Machine-learning estimates, not calculations

Amm2 BaTiO3(010) on Pnma Sb2S3(100) | ML-estimated r2SCAN+rVV10 | work of separation 0.56 J m⁻²